Ce4NS3Br3 (Cmc21), (100) surface plane, from the bulk band edges | ML-r2SCAN meta-GGA | ionization potential 4.29 eV
gallium platinum oxide (Ga2PtO4) (Ama2), (100) surface plane, from the bulk band edges | ML-r2SCAN meta-GGA | ionization potential 6.00 eV
CaMg3Zr3Bi5 intermetallic (P4/nmm) | ML-r²SCAN+rVV10 | plasma frequency 3.14 eV
CaMnZnIn2Fe2O10 (C2) | ML-r²SCAN+U and HSE06 | static dielectric constant 17.1
sodium thallium selenide (NaTlSe3) (P21/c), (100) surface plane | ML-r2SCAN meta-GGA | ionization potential 4.81 eV
zirconium iridium silicide (ZrIrSi) (F-43m) | ML-r2SCAN meta-GGA | resistivity at 300 K 110 μΩ cm
scandium iridium silicide (Sc2IrSi) (P21/m) | ML-r2SCAN meta-GGA | bulk modulus 120 GPa
P-3m1 CaMg2Bi2(0001) on Fm-3m PbSe(110) | ML-r²SCAN+rVV10 with HSE06 band edges | valence offset (film less substrate) 1.08 eV
HfRh3 contact on zinc sulfide (110) | ML-r2SCAN meta-GGA | interface energy 0.58 J/m²
cadmium cobalt copper oxide (Cd3Co3CuO8) (Pmma) | ML-r²SCAN+U+rVV10 | mean hole mass 3.16 mₑ
thallium scandium zirconium nitride (TlSc3Zr2N4) (P63/mmc) | ML-r2SCAN meta-GGA | shear modulus 110 GPa
AlSi2S (P-3m1), temperature: 300 | ML-r²SCAN+D4 | mean lattice thermal conductivity with one isotope of each element at 300 K by the Boltzmann equation in r2SCAN 33 W/(m K)